Predictions of a model fitted to DFT for known or invented materials.

| compound | symmetry | case | functional | result |
|---|---|---|---|---|
| CrB2O6 | Ibam, no. 72 | - | ML-r2SCAN shifted to the HSE06 gap | onset of direct absorption at 1 per μm 2.8 eV |
| Y2Ir3PdAu4 | P-4m2, no. 115 | - | ML-DFT (r2SCAN) | interband ε2 (1.25 eV) 33 |
| Dy2Mo3O12 | C2, no. 5 | - | ML-hybrid DFT (HSE06) | refractive index 1.9 |
| HfV3Cr9Cu2S20 | Cm, no. 8 | - | ML-DFT (r2SCAN) | vibrational free energy (200 K) 31 meV/atom |
| Li3PaS4 | I4/mmm, no. 139 | - | ML-r2SCAN shifted to the HSE06 gap+SOC | direct absorption at 589 nm 0 per μm |
| RbBeVS3 | C2221 | - | ML-DFT (r2SCAN) | magnetisation 0.08 T |
| Fr2BaCaTeOF2 | P4/nmm, no. 129 | - | ML-DFT (r2SCAN) | mean longitudinal polar phonon 27 meV |
| K7SrAl8O15N | P-1, no. 2 | - | ML-r2SCAN shifted to the HSE06 gap | refractive index at 589 nm (along c) 1.6 |
| Fe(Br2H5)2(SO4)2 | Cmc21, no. 36 | - | ML-r2SCAN+U+rVV10 | Young's modulus 20 GPa |
| CuGeIrS4 | Imma, no. 74 | - | ML-r2SCAN+SOC | valence spin splitting 0.0 meV |
| La4PSe3 | I4/mmm, no. 139 | - | ML-r2SCAN+rVV10 | least unscreened plasma energy over polarisations 4.3 eV |
| NaSbSO2 | C2, no. 5 | T/K = 300 | ML-DFT (r2SCAN) | median lifetime (heat carriers) 5 ps |
| C14H20CoCuAs4O12 | P-1, no. 2 | - | ML-r2SCAN+rVV10 | estimated least direct gap 1.6 eV |
| CaAl4Au | F-43m, no. 216 | - | ML-DFT (r2SCAN) | unscreened plasma energy of free electrons 4.9 eV |
| SrMgBiH | P4/nmm, no. 129 | - | ML-DFT (r2SCAN) | r2SCAN gap without the coupling 1.1 eV |
| CuSc5O8 | F-43m, no. 216 | - | ML-DFT (r2SCAN) | largest clamped film e31f 0.16 C/m² |